Q: What does ML-r²SCAN+rVV10 with HSE06 band edges give for ZnRh₂O₄(110) [Fd3̄m] with a SrSn(010) [Cmcm] overlayer (remark: this method failed a lab check)?
A: The electron barrier is 1.37 eV.

Task: estimate the ML-DFT (r2SCAN) result for a (103)-oriented surface of BaCo₂Si₂ in I4/mmm, #139.
Answer: surface energy 1.13 J/m²

Q: What does ML-r²SCAN+rVV10 with HSE06 band edges give for monolayer BiOBr on In(101) (remark: this method failed a lab check)?
A: The electron barrier is -0.40 eV.

Q: What does ML-hybrid DFT (HSE06) give for SrIn6Ga2Hg3S16 in Cm?
A: The estimated band gap is 2.05 eV.

Q: What does ML-r²SCAN with HSE06 band edges give for a ZrRh₃ contact to GaN(0001) (remark: this method failed a lab check)?
A: The electron barrier is 1.45 eV.

Q: What does ML-DFT (r2SCAN) give for melt-quenched amorphous Al₀.₃₇Ta₀.₃₃Si₀.₃O₁.₉₈ (remark: a learned potential made the glass)?
A: The formation energy is -2.98 eV/atom.

Task: estimate the ML-DFT (r2SCAN) result for a (100)-oriented surface of ScAuSb in F4̄3m, #216.
Answer: work function 4.23 eV

Task: estimate the ML-HSE06 + spin-orbit coupling result for In0.375Al0.5Ga0.125Sb/Cd0.4375Mg0.5625Te on CdTe(001) (remark: this method failed a lab check).
Answer: hole barrier from the first layer into the second 1.01 eV

Task: estimate the ML-r²SCAN+rVV10 result for Li2ZrTe3 in F-43m.
Answer: mean electron mass 0.69 electron masses

Task: estimate the ML-HSE06 + spin-orbit coupling result for InAs/AlAs0.25Sb0.75 on GaAs(001) (remark: this method failed a lab check).
Answer: hole barrier from the first layer into the second -0.18 eV

Q: What does ML-DFT (r2SCAN) give for a (311̄)-oriented surface of Ac₂MgHfO₆ in C2/m, #12?
A: The surface energy is 1.27 J/m².

Q: What does ML-DD-RSH-CAM give for a Nb_Ag center in Ag₃NbSe₄ in P4̄3m, #215 (remark: further charges may be stable)?
A: The transition level above valence band (0/-1) is 2.34 eV.

Q: What does ML-DFT (r2SCAN) give for Ba₅Tm₈Zn₄O₂₁ in P6₃/mmc, #194?
A: The shear modulus is 64 GPa.

Task: estimate the ML model of a dielectric-dependent hybrid + spin-orbit coupling result for the Ca₀.₅Pb₀.₅Zr₀.₂₅Hf₀.₇₅O₃–SrHfO₃ heterointerface grown on BaZr₀.₂₅Ti₀.₇₅O₃(001) (remark: this method failed a lab check).
Answer: electron barrier from the first layer into the second 0.47 eV

Task: estimate the ML-r²SCAN with HSE06 band edges result for a RuAl contact to GaN(0001̄) (remark: this method failed a lab check).
Answer: electron barrier 1.20 eV

Task: estimate the ML-r²SCAN+rVV10 result for a (112̄0)-oriented surface of Ca₃Mg₃Te₂O₁₂ in R3, #146.
Answer: ionization potential 5.66 eV

Q: What does ML-DFT (r2SCAN) give for Sr₃SiB₄S₇ in P1, #1?
A: The electronic permittivity is 5.36.

Task: estimate the ML-DD-RSH-CAM result for a V_N center in MgSiN₂ in P6₃/mmc, #194 (remark: further charges may be stable).
Answer: transition level above valence band (0/-1) 4.72 eV

Task: estimate the ML model of the study of adsorption in HSE06+D4 (starting from r²SCAN+rVV10's structures) result for a (101)-oriented surface of Mn₁₃Ge₂ in P1̄, #2.
Answer: adsorption energy of CO by HSE06+D4 -2.04 eV

Task: estimate the ML-DFT (r2SCAN) result for a V_La[0] center in LaAgZnIn in F4̄3m, #216 (μ_La at the La-rich limit).
Answer: defect formation energy 1.86 eV

Q: What does ML-hybrid DFT (HSE06) give for melt-quenched amorphous Au₁₅Ge₂₄S₄₃Sb₁₈ (remark: a learned potential made the glass)?
A: The estimated gap without tail states is 1.99 eV.

Task: estimate the ML-r²SCAN+rVV10 result for a (111̄)-oriented surface of Cs₂AsTe₃ in P2₁/c, #14.
Answer: ionization potential 3.96 eV

Q: What does ML-hybrid DFT (HSE06) give for Ni₆TeW₂O₁₅ in P1̄, #2?
A: The estimated band gap is 3.68 eV.

Task: estimate the ML-r²SCAN+U and HSE06 result for KTl₂Ni₂F₇ in I4/mmm, #139.
Answer: electronic permittivity 2.93